Within ML-HSE06, F on O's site in Na14Cd2O9 (P-3) (remark: further charges may be stable) is found to have a (1+/0) level relative to the valence band maximum of 2.81 eV.
A substitutional tin impurity at the indium site in InGa3N4 (P3m1, No. 156) was studied in ML-HSE06 (remark: further charges may be stable), where its (1+/0) level relative to the valence band maximum equals 1.83 eV.
Within ML-HSE06, a sulfur vacancy in ScSF (P21/m, No. 11) (remark: further charges may be stable) is found to have a (1+/0) level relative to the valence band maximum of 2.66 eV.
Within ML-DD-RSH-CAM, a nitrogen vacancy in Ge2SiN3 (C2/m, No. 12) (remark: further charges may be stable) is found to have a (1+/0) level relative to the valence band maximum of 1.58 eV.
Within ML-r²SCAN with HSE06 band edges, Cl on S's site in NaCeGa4S8 (Fddd) (remark: further charges may be stable) is found to have a (1+/0) level relative to the valence band maximum of 2.21 eV.
Within ML-r²SCAN with HSE06 band edges, a substitutional aluminum impurity at the magnesium site in Ag2Mg2(SO4)3 (Pbcn, No. 60) (remark: further charges may be stable) is found to have a (1+/0) level relative to the valence band maximum of 4.16 eV.
A nitrogen vacancy in GaNb3N6 (P21/m, No. 11) was studied in ML-r²SCAN with HSE06 band edges (remark: further charges may be stable), where its (1+/0) level relative to the valence band maximum equals 1.63 eV.
An oxygen vacancy in Rb2Li6Se6O27 (P4/mmm, No. 123) was studied in ML-DD-RSH-CAM (remark: further charges may be stable), where its (1+/0) level relative to the valence band maximum equals 2.58 eV.